Estimated by a model fitted to DFT

With ML-estimated HSE, we obtain for Sb on Zn's site next to Si on O's site in InGaZnO4 (P2/m) (an ordered alloy) an E_bind for (Sb_{Zn}–Si_{O})^{+5} formed from Sb_{Zn}^{+3} + Si_{O}^{+2} (positive if bound) of -1.14 eV.